# Properties predicted by machine learning (not first-principles results)

formula, symmetry, theory, remark, result
ZrPt7Si2, "P6_3/m, No. 176", ML-DFT-r2SCAN, -, shear elastic modulus 71 GPa
Cs2PbHf2O6, P-1, ML-DFT-r2SCAN, -, average linear thermal expansion coefficient at 300 K 10.7 ppm/°C
PdSn3–diamond(100) interface, -, ML-r2SCAN with HSE06 band edges, this method failed a lab check, electron injection barrier 4.57 eV
(0001) Y surface, "P6_3/mmc, No. 194", ML-RPBE, -, RPBE ΔE_ads(*H) -0.93 eV
a-SiO2/a-HfO2 (oxide layer: 50% Mo + 50% W), -, ML-DFT-r2SCAN, a learned potential made the glass; this method failed a lab check; the HfO2 is largely crystalline, ΔVth -0.217 V
In0.25Al0.75As/MgS (substrate: GaAs(110)), -, ML-HSE06+SOC, this method failed a lab check, conduction band offset (MgS relative to In0.25Al0.75As) 0.26 eV
YF3(010) covered by Fe(110), -, ML-r2SCAN+rVV10, this method failed a lab check, ideal work of separation 0.56 J m-2
(100) Nb2Ni2Ir surface, "P4/mbm, No. 127", ML-DFT-r2SCAN, -, surface formation energy 2.69 J m-2
crystalline W3Bi on top of HfO2, -, ML-DFT-r2SCAN, a learned potential made the glass, unrelaxed work of separation 0.86 J m-2
NiCuSb2, "Pnnm, No. 58", ML-DFT-r2SCAN, -, shear elastic modulus 43.8 GPa
"largely disordered TiZr on top of Al2O3, with 7 O/nm² at the interface", -, ML-DFT-r2SCAN, a learned potential made the glass; this method failed a lab check, "Φm,eff 3.43 eV"
Ti4Te3SeO20, "Ccce, No. 68", ML-DFT-r2SCAN, -, estimated band gap Eg 2.38 eV
Cmcm BaPd(010) on Pm-3m RbCaF3(100), -, ML-r2SCAN+rVV10 with HSE06 band edges, this method failed a lab check, electron injection barrier 1.02 eV
amorphous Si69As13Sb18, -, an ML model of a learned potential, -, mass density 4.15 g/cm³
K3Ce2ThSe6, "P-3m1, No. 164", ML-r2SCAN+rVV10, -, shear elastic modulus 21.4 GPa
C6H8ClNO, "P2_1/c, No. 14", ML-r2SCAN+rVV10, -, formation energy per atom -0.29 eV/atom